Learned estimates of DFT results (not first-principles results)

Compound  Method  Remark  Result
Ni₅₅Nb₁₀Si₃₅ metallic glass  ML-DFT-r2SCAN  a learned potential made the glass  mass density 7.21 g/cm^3
SiGe₃ with an a-Al₀.₉Ta₀.₁O₁.₆ overlayer  ML-r²SCAN with hybrid band edges  a learned potential made the glass; this method failed a lab check  conduction band offset ΔEc (positive if lower in SiGe₃) 2.43 eV